According to ML-DFT-r2SCAN, As2BaCoGd2O2 in P-4m2 has a cohesive energy of 5.50 eV/atom.

According to ML-DFT-r2SCAN, SrBi2Ga2O7 in C2 has a largest thickness coupling k2 of 3.02 %.

According to ML-DFT-r2SCAN, GaN5Nd4 in P21 (evaluated at temperature T = 300 K) has a tunnelling percent of conductivity of 17.0.

At the ML-DFT-r2SCAN level, Ni4Zn3Ga in I4/mmm shows a density of 8.96 g/cm³.

According to ML-DFT-r2SCAN, CuPd9Y2 in P4/mmm has a states at the Fermi level of 0.81 per eV per atom.

According to ML-DFT-r2SCAN, Hf5In2Pt2Sr2Zn3 in F-43m has a states at the Fermi level of 0.554 per eV per atom.

According to ML-r2SCAN+rVV10 with HSE06 band edges, Fddd Sc2Se3(001) on P4/nmm PrOI(001) (remark: 4f levels left out) has a conduction offset (film less substrate) of -1.29 eV.

At the ML-DFT-r2SCAN level, CCrGaSc2 in P4/mmm shows a colour CIELAB (L*) of 74.3.

At the ML-DFT-r2SCAN level, O8SnUY2 in Pmmm shows a distance to the next conduction band of its spin of 0.11 eV.

According to ML-DFT-r2SCAN, Cl3O6Pa in R-3 has a vibrational free energy (600 K) of -87 meV/atom.

At the ML-r2SCAN+SOC level, CaCl8Rb6 in Fddd shows a r2SCAN gap with the coupling of 5.57 eV.

According to ML-r2SCAN, against HSE06's band edges, an interstitial Ag atom in Ca4GeN4 in P21/c has a defect's deepest level, from the nearer band edge of 0.51 eV.